Properties predicted by machine learning (not simulated directly):

Migration of the Zn interstitial in monoclinic ordered ZnGeAs₀.₅P₁.₅ (space group C2) (ion charge: 2, path: the easiest) was studied in ML-r2SCAN on a learned potential's paths, where its migration barrier equals 0.4 eV.
Within ML-r2SCAN+rVV10, melt-quenched amorphous AsPTeS (atomic ratio As:P:Te:S = 3:7:64:26) (remark: a learned potential made the glass) is found to have a Young's modulus of 18 GPa.
Within ML-r2SCAN, Sr16Ni7IrRh24 (space group R3m) is found to have a shear modulus of 36 GPa.
tetragonal In₈As₇NS₃₂ (space group P-4) was studied in ML-r2SCAN+rVV10, where its hole mass equals 4 m_e.